README: all listed values are machine-learned estimates of what the stated method would give and should not be cited as calculations or measurements. Some random noise has been added.

Here the segregation energy per atom (most stable interface position minus a position inside the semiconductor) for an interface between NiSi2 and Ge(110) containing interstitial S (remark: an idealized interface) is given by ML-predicted r2SCAN as -0.85 eV.
ML-predicted r2SCAN | the amorphous Sc0.9Al0.1O1.5/Si(001) interface with an interstitial Li atom (remark: an idealized interface; a learned potential made the glass) | interfacial segregation energy | about -2.15 eV
Within the ML-predicted r2SCAN approximation, the interface segregation energy (referenced to the dopant inside the semiconductor, negative if the best interface site attracts it) for an interface between amorphous Nb2O5 and Si(001) containing the Mo_i defect (remark: an idealized interface; a learned potential made the glass) takes the value about -0.70 eV.
The ML-predicted r2SCAN prediction for the dopant segregation energy of a substitutional N atom at the boundary between Si(001) and a film of TaRh3 (remark: an idealized interface) is about -3.19 eV.
Note on one C atom in an interstitial position placed at the CoSi2 (fluorite type)-on-Si(111) interface (remark: an idealized interface): bulk-to-interface segregation energy with ML-predicted r2SCAN is about -2.0 eV.
The ML-predicted r2SCAN data give the segregation energy per atom (most stable interface position minus a position inside the semiconductor) for Tm (hcp) on SiGe(110) with one H atom in an interstitial position at the interface (remark: an idealized interface) as -1.95 eV.
Our ML-predicted r2SCAN estimate of the interface segregation energy (lowest-energy interface site minus semiconductor bulk site) for N occupying one Si site placed at the MnSi-on-SiGe(001) interface (remark: an idealized interface) is -2.1 eV.
The ML-predicted r2SCAN value of the interfacial segregation energy for the In-on-Ge substitution at the boundary between Ge(111) and a film of Ni2B (remark: an idealized interface) is -0.82 eV.
